Estimates, from a fitted model

For each compound: ML-estimated band gap [eV]; ML-estimated formation enthalpy [eV/atom]
AlMoBrO4 = 3.0 -2.26
ZrMnSe3 = 1.1 -1.24
Y5Cr2AgO14 = 2.0 -2.94
NdVI5O16 = 3.2 -1.01
CsAg5(PS4)2 = 2.6 -0.46
Bi2Zr2Se7 = 0.67 -0.94
ordered SnHgSb0.5P1.5 (C2) = 0.30 -0.03
Ca2Os1.25Ta0.75O7 = 1.0 -2.51